Learned estimates of DFT results (not first-principles results):

| Compound | Symmetry | Functional | Result |
|---|---|---|---|
| Ga1 Pt2 Sr1 | R-3m | ML-r²SCAN | mean linear CTE at 300 K 11.9 ppm/K |
| C1 Ga1 Ta2 | P63/mmc | ML-r2SCAN, quasi-harmonic to first order | average linear CTE at 300 K (r2SCAN) 6.6 ppm/K |
| Ba4Li2AlGaSn4 | R-3m | ML-r2SCAN+rVV10, quasi-harmonic to first order | average linear CTE at 300 K (r2SCAN) 16.9 ppm/K |
| Cd2 S4 Ti1 | P4122 | ML-r²SCAN | mean linear CTE at 300 K 10.2 ppm/K |
| Ba3 Ca2 Ge2 O21 Sn4 Sr4 | C2/c | ML-r2SCAN, quasi-harmonic to first order | average linear CTE at 300 K (r2SCAN) 10.1 ppm/K |
| Be2PN3 | Cmc21 | ML-r2SCAN+rVV10, quasi-harmonic to first order | average linear CTE at 300 K (r2SCAN) 3.9 ppm/K |
| In4 O1 S3 Se2 | I4/mmm | ML-r2SCAN, quasi-harmonic to first order | average linear CTE at 300 K (r2SCAN) 11.0 ppm/K |
| Cu2 Mn2 Y1 | I4/mmm | ML-r²SCAN | mean linear CTE at 300 K 13.7 ppm/K |
| CaFe2O4-type BaLa2O4 | - | ML-r²SCAN | mean linear CTE at 300 K 12.3 ppm/K |
| B3 Ge2 Na1 Rh8 | P4/mmm | ML-r²SCAN | mean linear CTE at 300 K 9.7 ppm/K |
| Mo3 Ti4 | I4/mmm | ML-r2SCAN+rVV10, quasi-harmonic to first order | average linear CTE at 300 K (r2SCAN) 6.8 ppm/K |
| B1 C1 K1 | P63/mmc | ML-r2SCAN+rVV10, quasi-harmonic to first order | average linear CTE at 300 K (r2SCAN) 9.5 ppm/K |
| Ga2 P1 Sb1 | P-4m2 | ML-r²SCAN | mean linear CTE at 300 K 6.7 ppm/K |
| As8 B1 Ga7 | F-43m | ML-r2SCAN+rVV10 | mean linear CTE at 300 K 6.2 ppm/K |
| Ba3 Be1 Sr3 Te8 Zn1 | P-43m | ML-r2SCAN+rVV10 | mean linear CTE at 300 K 14.7 ppm/K |
| As1 Ge1 K1 Mg3 | P4/nmm | ML-r2SCAN+rVV10 | mean linear CTE at 300 K 18.2 ppm/K |
| Bi1 Ca3 Pt8 | R3m | ML-r2SCAN, quasi-harmonic to first order | average linear CTE at 300 K (r2SCAN) 11.5 ppm/K |
| Hf1 O4 Ra2 | C2/m | ML-r2SCAN, quasi-harmonic to first order | average linear CTE at 300 K (r2SCAN) 10.3 ppm/K |
| Ca2 Ni1 P4 Rh4 | Fmmm | ML-r2SCAN, quasi-harmonic to first order | average linear CTE at 300 K (r2SCAN) 11.3 ppm/K |
| ScIrS3 | P-1 | ML-r²SCAN | mean linear CTE at 300 K 7.7 ppm/K |
| Ag1 As1 B1 Ga1 O5 | P1 | ML-r²SCAN | mean linear CTE at 300 K 7.1 ppm/K |
| Ba2 Br1 O4 P1 | Pbcm | ML-r2SCAN, quasi-harmonic to first order | average linear CTE at 300 K (r2SCAN) 16.3 ppm/K |
| B1 Mg8 V4 | Fd-3m | ML-r²SCAN | mean linear CTE at 300 K 14.0 ppm/K |
| Zn2SiO4 (zinc silicate) | Pnma | ML-r2SCAN, quasi-harmonic to first order | average linear CTE at 300 K (r2SCAN) 2.4 ppm/K |
| Sr24Al4Zn2Cu3 | P2/m | ML-r2SCAN, quasi-harmonic to first order | average linear CTE at 300 K (r2SCAN) 18.1 ppm/K |
| Co3 Zr2 | Cmce | ML-r2SCAN, quasi-harmonic to first order | average linear CTE at 300 K (r2SCAN) 9.4 ppm/K |
| Na9LaSb3P | R-3m | ML-r²SCAN | mean linear CTE at 300 K 29.2 ppm/K |
| wurtz-stannite Ag2CdSiS4 | - | ML-r2SCAN+rVV10, quasi-harmonic to first order | average linear CTE at 300 K (r2SCAN) 6.7 ppm/K |
| Bi2 Ga1 La1 | P4/mmm | ML-r2SCAN+rVV10 | mean linear CTE at 300 K 18.8 ppm/K |
| O8 Pt3 Ru1 | Immm | ML-r²SCAN | mean linear CTE at 300 K 3.7 ppm/K |
| MgCu9Ba2 | P-4m2 | ML-r2SCAN, quasi-harmonic to first order | average linear CTE at 300 K (r2SCAN) 18.1 ppm/K |
| Y5Pd2C | I4/mcm | ML-r²SCAN | mean linear CTE at 300 K 11.7 ppm/K |